These calculated values have been blurred a little, so none is exact

1. 4H-SiC, vacancy–P defect pair (VSi–PC): approximate DFT-HSE06 (remark: P_C–v_Si can rearrange into a lower defect; v_Si(-4) may not be converged; v_Si can rearrange into a lower defect) binding energy of the complex (P_C^{+} + V_Si^{4-} → (P_C–V_Si)^{3-}, energy released on pairing) 3.66 eV
2. 2H-AlN, Zn–Si defect pair (ZnAl–SiAl): approximate DFT-HSE06 binding energy of the complex (Si_Al^{+} + Zn_Al^{-} → (Si_Al–Zn_Al)^{0}, energy released on pairing) 0.39 eV
3. 2H-WS2 in P63/mmc, O on S's site next to O on S's site: approximate DFT-HSE06 binding energy of the complex (neutral pair from neutral constituents, energy released on pairing) -0.04 eV
4. zircon-type HfSiO4, Y–P defect pair (YHf–PSi): approximate DFT-HSE06 binding energy of the complex (P_Si^{+} + Y_Hf^{-} → (P_Si–Y_Hf)^{0}, energy released on pairing) 0.29 eV
5. cubic CdTe, vacancy–As defect pair (VCd–AsTe): approximate DFT-HSE06 (remark: As_Te–v_Cd(+2) can rearrange into a lower defect; As_Te–v_Cd can rearrange into a lower defect; the host may rearrange around As_Te(+1)) binding energy of the complex (As_Te^{+} + V_Cd^{0} + h⁺ → (As_Te–V_Cd)^{2+}, energy released on pairing) 1.49 eV
6. rutile SnO2, Zn–F defect pair (ZnSn–FO): approximate DFT-HSE06 binding energy of the complex (F_O^{+} + Zn_Sn^{0} → (F_O–Zn_Sn)^{+}, energy released on pairing) 0.51 eV
7. α-Al2O3, O–C defect pair (O_i–C_Al): approximate DFT-HSE06 binding energy of the complex (C_Al^{-} + O_i^{2-} → (C_Al–O_i)^{3-}, energy released on pairing) 2.18 eV
8. beta-Si3N4 in P6_3/m, Si–Ge defect pair (SiN–GeSi): approximate DFT-HSE06 (remark: Ge_Si–Si_N can rearrange into a lower defect) binding energy of the complex (EF = Ev + Eg/2, energy released on pairing) 1.58 eV
9. cubic BN in F-43m, vacancy–Be defect pair (VB–BeB): approximate DFT-HSE06 (remark: Be_B–v_B can rearrange into a lower defect) binding energy of the complex (Be_B^{-} + V_B^{+} → (Be_B–V_B)^{0}, energy released on pairing) 1.1 eV
10. wurtzite GaN, Zn–Li defect pair (ZnGa–LiGa): approximate DFT-HSE06 binding energy of the complex (Li_Ga^{-} + Zn_Ga^{-} → (Li_Ga–Zn_Ga)^{2-}, energy released on pairing) -0.26 eV
11. zircon-type ZrSiO4, H–Y defect pair (H_i–Y_Zr): approximate DFT-HSE06 binding energy of the complex (p-type limit, EF = Ev, energy released on pairing) 0.04 eV
12. bixbyite In2O3 in Ia-3, Zr on In's site next to a vacancy of In: approximate DFT-HSE06 (remark: the host may rearrange around Zr_In–v_In(+1)) binding energy of the complex (EF = Ev + Eg/2, energy released on pairing) 0.39 eV
13. monoclinic ZrO2, Mg–C defect pair (MgZr–CO): approximate DFT-HSE06 (remark: the host may rearrange around C_O(+4)) binding energy of the complex (C_O^{4+} + Mg_Zr^{2-} → (C_O–Mg_Zr)^{2+}, energy released on pairing) 3.69 eV
14. zincblende ZnTe, H–Al defect pair (H_i–Al_Zn): approximate DFT-HSE06 binding energy of the complex (p-type limit, EF = Ev, energy released on pairing) -0.43 eV
15. C-type Sc2O3, vacancy–Mg defect pair (VSc–MgSc): approximate DFT-HSE06 (remark: Mg_Sc–v_Sc(-4) may not be converged) binding energy of the complex (n-type limit, EF = Ec, energy released on pairing) -1.08 eV
16. ZB InP, Sn–O defect pair (SnIn–OP): approximate DFT-HSE06 binding energy of the complex (neutral pair from neutral constituents, energy released on pairing) 1.2 eV
17. alpha-quartz SiO2, Li–B defect pair (Li_i–B_Si): approximate DFT-HSE06 binding energy of the complex (neutral pair from neutral constituents, energy released on pairing) 6.88 eV
18. ferroelectric orthorhombic HfO2, Y–La defect pair (YHf–LaHf): approximate DFT-HSE06 binding energy of the complex (n-type limit, EF = Ec, energy released on pairing) -0.12 eV
19. tetragonal SrTiO3 in I4/mcm, vacancy–F defect pair (VO–FO): approximate DFT-HSE06 (remark: sensitive to the host's soft mode; the perfect host can distort, which the reference lacks) binding energy of the complex (F_O^{+} + V_O^{2+} → (F_O–V_O)^{3+}, energy released on pairing) -0.19 eV
20. A-La2O3, Sr–F defect pair (SrLa–FO): approximate DFT-HSE06 (remark: a level of F_O(0) may be missing) binding energy of the complex (neutral pair from neutral constituents, energy released on pairing) 4.95 eV
21. zincblende ZnSe in F-43m, vacancy–In defect pair (VSe–InZn): approximate DFT-HSE06 binding energy of the complex (EF = Ev + Eg/2, energy released on pairing) 0.62 eV
22. zincblende GaAs in F-43m, Ga–Cu defect pair (GaAs–CuGa): approximate DFT-HSE06 (remark: Cu_Ga–Ga_As(+2) can rearrange into a lower defect; Cu_Ga–Ga_As can rearrange into a lower defect) binding energy of the complex (Cu_Ga^{0} + Ga_As^{+} + h⁺ → (Cu_Ga–Ga_As)^{2+}, energy released on pairing) 2.26 eV
23. C in Fd-3m, Al on C's site next to Si on C's site: approximate DFT-HSE06 binding energy of the complex (n-type limit, EF = Ec, energy released on pairing) -3.63 eV
24. monoclinic InGaZnO4 in P2/m, Si–F defect pair (SiGa–FO), an ordered alloy: approximate DFT-HSE06 binding energy of the complex (neutral pair from neutral constituents, energy released on pairing) -0.39 eV
25. cubic AlAs, H–Te defect pair (H_i–Te_As): approximate DFT-HSE06 binding energy of the complex (Te_As^{+} + H_i^{-} → (Te_As–H_i)^{0}, energy released on pairing) 0.84 eV
26. wurtzite ZnO in P63mc, vacancy of Zn next to a vacancy of Zn: approximate DFT-HSE06 (remark: v_Zn–v_Zn(-4) may not be converged) binding energy of the complex (V_Zn^{2-} + V_Zn^{2-} → (V_Zn–V_Zn)^{4-}, energy released on pairing) -1.53 eV
27. cuprite (Cu2O), H–Zn defect pair (H_i–Zn_Cu): approximate DFT-HSE06 binding energy of the complex (neutral pair from neutral constituents, energy released on pairing) 1.15 eV
28. beta-Ga2O3 in C2/m, Li–N defect pair (Li_i–N_O): approximate DFT-HSE06 binding energy of the complex (neutral pair from neutral constituents, energy released on pairing) 1.92 eV
29. HfZrO4 in Pc, Ga on Hf's site next to Si on Hf's site, an ordered alloy: approximate DFT-HSE06 (remark: some electrons of Ga_Hf–Si_Hf(-3) may be the host's own; some electrons of Si_Hf(-2) may be the host's own) binding energy of the complex (Ga_Hf^{-} + Si_Hf^{2-} → (Ga_Hf–Si_Hf)^{3-}, energy released on pairing) 0.44 eV
30. zincblende SiGe in F-43m, P–P defect pair (PSi–PSi), an ordered alloy: approximate DFT-HSE06 (remark: P_Si–P_Si(+2) can rearrange into a lower defect; P_Si–P_Si can rearrange into a lower defect; P_Si(+1) can rearrange into a lower defect) binding energy of the complex (p-type limit, EF = Ev, energy released on pairing) -0.42 eV
31. diamond cubic Si, Te–Pt defect pair (TeSi–PtSi): approximate DFT-HSE06 binding energy of the complex (n-type limit, EF = Ec, energy released on pairing) 1.82 eV
32. cubic Y2O3 in Ia-3, vacancy–Ca defect pair (VO–CaY): approximate DFT-HSE06 binding energy of the complex (neutral pair from neutral constituents, energy released on pairing) 3.46 eV